Machine-learning estimates, not calculations

At the ML-predicted r2SCAN+rVV10 level, cubic Li2O(111) with a cubic Mo(110) overlayer (remark: this method failed a lab check: work of separation) shows a work of separation of 0.71 J/m^2.
At the ML-predicted r2SCAN+rVV10 level, Pm-3m PdCu3(110) on Imma BaAg2(011) shows a work of separation of 2.13 J/m^2.
According to ML-predicted r2SCAN+rVV10, tetragonal Ni2B(101) with an orthorhombic Ru5Si3(010) overlayer has a work of separation of 4.21 J/m^2.
According to ML-predicted r2SCAN+rVV10, orthorhombic Nb2B3(010) with an orthorhombic Pt3Ge2(100) overlayer has a work of separation of 4.48 J/m^2.
At the ML-predicted r2SCAN+rVV10 level, P42/mnm V8N(100) on Pm-3m UO3(110) (remark: this method failed a lab check: work of separation) shows a work of separation of 3.61 J/m^2.
According to ML-predicted r2SCAN+rVV10, cubic Cr3Si(100) with an orthorhombic Ru2Si(001) overlayer has a work of separation of 4.42 J/m^2.
According to ML-predicted r2SCAN+rVV10, Fddd TiSi2(010) on P63/mmc TiSe(10-10) has a work of separation of 1.77 J/m^2.
According to ML-predicted r2SCAN+rVV10, cubic Be2C(111) with a cubic ScRh3(110) overlayer (remark: this method failed a lab check: work of separation) has a work of separation of 2.8 J/m^2.
According to ML-predicted r2SCAN+rVV10, cubic AcH2(111) with a TiSi2(010) (Cmcm) overlayer has a work of separation of 2.06 J/m^2.
According to ML-predicted r2SCAN+rVV10, tetragonal Mn2Au(110) with a TaN(10-11) (P-62m) overlayer has a work of separation of 2.59 J/m^2.
At the ML-predicted r2SCAN+rVV10 level, cubic GaAs(100) with a tetragonal HfGeO4(001) overlayer shows a work of separation of 0.71 J/m^2.
At the ML-predicted r2SCAN+rVV10 level, tetragonal Pt2Si(112) with an orthorhombic TiB(101) overlayer shows a work of separation of 4.21 J/m^2.
According to ML-predicted r2SCAN+rVV10, orthorhombic CdP2(100) with a rhombohedral La4Ti3O12(10-14) overlayer has a work of separation of 1.02 J/m^2.
According to ML-predicted r2SCAN+rVV10, hexagonal BaAl2O4(0001) with a hexagonal Na3Sb(0001) overlayer has a work of separation of 1.84 J/m^2.
At the ML-predicted r2SCAN+rVV10 level, cubic YbPd(110) with a cubic RuAl(110) overlayer shows a work of separation of 2.92 J/m^2.
According to ML-predicted r2SCAN+rVV10, Immm Rb2PtS2(011) on P42/mnm GeO2(110) has a work of separation of 0.75 J/m^2.
According to ML-predicted r2SCAN+rVV10, cubic NaI(100) with a cubic NdCd(111) overlayer (remark: this method failed a lab check: work of separation) has a work of separation of 0.43 J/m^2.
At the ML-predicted r2SCAN+rVV10 level, tetragonal TaRu(101) with a rhombohedral Bi(0001) overlayer shows a work of separation of 1.75 J/m^2.
At the ML-predicted r2SCAN+rVV10 level, R-3m HgIn(11-20) on Fm-3m Pt(111) shows a work of separation of 2.62 J/m^2.
At the ML-predicted r2SCAN+rVV10 level, the interface between Ti(0001) and KBr(110) (rock salt structure) (remark: this method failed a lab check: a work of adhesion's change between two substrates) shows a work of separation of 0.68 J/m^2.
At the ML-predicted r2SCAN+rVV10 level, Pm-3m YPd3(110) on Pnnm OsSb2(010) (remark: this method failed a lab check: work of separation) shows a work of separation of 2.51 J/m^2.
At the ML-predicted r2SCAN+rVV10 level, I4/mmm TiGa3(001) on P21212 Pd7Se4(100) shows a work of separation of 2.67 J/m^2.
At the ML-predicted r2SCAN+rVV10 level, orthorhombic CaB2O4(001) with a tetragonal MgH2(100) overlayer shows a work of separation of 0.42 J/m^2.
According to ML-predicted r2SCAN+rVV10, cubic Nb(100) with a cubic Al(100) overlayer has a work of separation of 3.91 J/m^2.
According to ML-predicted r2SCAN+rVV10, I41/amd YSi2(103) on Immm RbO(011) (remark: this method failed a lab check: work of separation) has a work of separation of 0.37 J/m^2.
According to ML-predicted r2SCAN+rVV10, I41/amd WB(001) on C2/c LuNbO4(110) (remark: this method failed a lab check: work of separation) has a work of separation of 1.03 J/m^2.
At the ML-predicted r2SCAN+rVV10 level, Cmcm HfTe5(010) on I4/mmm Th2N2Te(101) (remark: this method failed a lab check: work of separation) shows a work of separation of 0.52 J/m^2.
According to ML-predicted r2SCAN+rVV10, orthorhombic BaZnF4(010) with a trigonal SrMg2As2(10-11) overlayer has a work of separation of 0.5 J/m^2.
According to ML-predicted r2SCAN+rVV10, cubic ScF3(100) with an orthorhombic CaZrO3(010) overlayer has a work of separation of 1.3 J/m^2.
According to ML-predicted r2SCAN+rVV10, cubic Ca3SnO(110) with a cubic K2SnCl6(110) overlayer has a work of separation of 1.38 J/m^2.
According to ML-predicted r2SCAN+rVV10, cubic LaPt2(110) with a hexagonal Hf5Si3(10-10) overlayer has a work of separation of 4.29 J/m^2.
According to ML-predicted r2SCAN+rVV10, Cmcm BaPd(010) on P-4m2 CdZnTe2(100) [zincblende (110)] (remark: this method failed a lab check: work of separation) has a work of separation of 0.86 J/m^2.